formula  space group  theory  remark  result
Zn(0001)/NiGe(011) (MnP type) interface  -  ML-r²SCAN+rVV10  this method failed a lab check  work of interfacial separation per unit area 1.55 J/m2
F-43m GaAs(111)B on R3m Sb2TeSe2(0001)  -  ML-r²SCAN+rVV10 with HSE06 band edges  -  barrier height for holes going from the film to the substrate 0.84 eV
amorphous As33In19Ge7Te41  -  ML-r2SCAN  a learned potential made the glass  total dielectric constant (electronic + ionic) 22.6
Na3NdBi  No. 129  ML-PBEsol  -  formation enthalpy -0.32 eV/atom